Estimates for ideal, clean interfaces

{"formula": "Im-3m Ta(110) on Pca21 HfO2(110)", "xc": "estimated r2SCAN+rVV10", "remark": "this method failed a lab check: work of separation", "interfacial work of separation [J/m^2]": 2.4}
{"formula": "V3Ge(100) on top of TaC(100)", "xc": "estimated r2SCAN+rVV10", "interfacial work of separation [J/m^2]": 2.9}
{"formula": "KMgF3(100) on top of CaSe(100)", "xc": "estimated r2SCAN+rVV10", "interfacial work of separation [J/m^2]": 0.5}
{"formula": "YZn(100) on top of BaPd(010)", "xc": "estimated r2SCAN+rVV10", "interfacial work of separation [J/m^2]": 1.3}
{"formula": "Fd-3m Bi2Ir2O7(100) on Fm-3m Ag(110)", "xc": "estimated r2SCAN+rVV10", "interfacial work of separation [J/m^2]": 1.2}
{"formula": "Zn(0001) on a Sn-terminated SrSnO3(010) substrate", "xc": "estimated r2SCAN+rVV10", "remark": "this method failed a lab check: a work of adhesion's change between two substrates", "interfacial work of separation [J/m^2]": 1.2}
{"formula": "Ni2Si(101) on top of AuSn(0001)", "xc": "estimated r2SCAN+rVV10", "interfacial work of separation [J/m^2]": 2.5}
{"formula": "TaGe2(10-10) on top of SiO2(100) [P41212]", "xc": "estimated r2SCAN+rVV10", "remark": "this method failed a lab check: work of separation", "interfacial work of separation [J/m^2]": 2.9}
{"formula": "CsF(100) on top of tetragonal GeO2(101)", "xc": "estimated r2SCAN+rVV10", "interfacial work of separation [J/m^2]": 0.4}
{"formula": "Fm-3m Co(100) on Pm-3m TbZn(100)", "xc": "estimated r2SCAN+rVV10", "interfacial work of separation [J/m^2]": 4}
{"formula": "Co2MnSi(111) on top of Al(100)", "xc": "estimated r2SCAN+rVV10", "interfacial work of separation [J/m^2]": 4.2}
{"formula": "Y2C(10-14) on top of PtSb(10-11)", "xc": "estimated r2SCAN+rVV10", "interfacial work of separation [J/m^2]": 2.8}
{"formula": "Pd(110) on top of NiSb(10-10)", "xc": "estimated r2SCAN+rVV10", "interfacial work of separation [J/m^2]": 3}
{"formula": "ScPd3(110) on top of CuScO2(11-22)", "xc": "estimated r2SCAN+rVV10", "remark": "this method failed a lab check: work of separation", "interfacial work of separation [J/m^2]": 2.4}
{"formula": "hexagonal YSi2(10-10) on top of KYS2(0001)", "xc": "estimated r2SCAN+rVV10", "remark": "this method failed a lab check: work of separation", "interfacial work of separation [J/m^2]": 0.3}
{"formula": "Mo2N(101) on top of NbAs(001)", "xc": "estimated r2SCAN+rVV10", "interfacial work of separation [J/m^2]": 4.7}
{"formula": "Li3Sb(111) on top of SrMg2Sb2(0001)", "xc": "estimated r2SCAN+rVV10", "interfacial work of separation [J/m^2]": 1.2}
{"formula": "NiS(11-20) on top of Nb3Se4(10-10)", "xc": "estimated r2SCAN+rVV10", "interfacial work of separation [J/m^2]": 1.4}
{"formula": "Ir3Ge7(110) on top of tetragonal PbTiO3(100)", "xc": "estimated r2SCAN+rVV10", "remark": "this method failed a lab check: work of separation", "interfacial work of separation [J/m^2]": 1.2}
{"formula": "NbRh3(110) on top of Co2B(101)", "xc": "estimated r2SCAN+rVV10", "interfacial work of separation [J/m^2]": 4.8}
{"formula": "Re(10-10) on top of Ag(110)", "xc": "estimated r2SCAN+rVV10", "interfacial work of separation [J/m^2]": 3}
{"formula": "TiN(100) on top of Cu2ZnSnS4(001)", "xc": "estimated r2SCAN+rVV10", "remark": "this method failed a lab check: work of separation", "interfacial work of separation [J/m^2]": 1}
{"formula": "Cu2SiSe3(010) on top of KLaO2(0001)", "xc": "estimated r2SCAN+rVV10", "interfacial work of separation [J/m^2]": 0.3}
{"formula": "NbAs(001) on top of Ni2Ge(100)", "xc": "estimated r2SCAN+rVV10", "interfacial work of separation [J/m^2]": 3.7}
{"formula": "ZrTe2(0001) on top of PdTe(0001)", "xc": "estimated r2SCAN+rVV10", "interfacial work of separation [J/m^2]": 1.2}
{"formula": "Fm-3m Co(110) on Ama2 Sr2GeSe4(010)", "xc": "estimated r2SCAN+rVV10", "remark": "this method failed a lab check: work of separation", "interfacial work of separation [J/m^2]": 1.6}
{"formula": "TaB(111) on top of BaTe2(101)", "xc": "estimated r2SCAN+rVV10", "remark": "this method failed a lab check: work of separation", "interfacial work of separation [J/m^2]": 1.8}
{"formula": "Fm-3m CaTe(100) on P-4m2 HgCdTe2(112) [zincblende (110)]", "xc": "estimated r2SCAN+rVV10", "interfacial work of separation [J/m^2]": 0.2}
{"formula": "R-3m Bi(01-12) on I41/amd ZrSiO4(110)", "xc": "estimated r2SCAN+rVV10", "remark": "this method failed a lab check: work of separation", "interfacial work of separation [J/m^2]": 0.3}
{"formula": "Nb3Se4(10-10) on top of Nb3Al2C(110)", "xc": "estimated r2SCAN+rVV10", "interfacial work of separation [J/m^2]": 2.1}
{"formula": "I41/amd YSi2(001) on I4/mmm Gd2BiO2(001)", "xc": "estimated r2SCAN+rVV10", "interfacial work of separation [J/m^2]": 2.3}
{"formula": "Nb5Ge3(110) on top of CoSi(110)", "xc": "estimated r2SCAN+rVV10", "interfacial work of separation [J/m^2]": 4}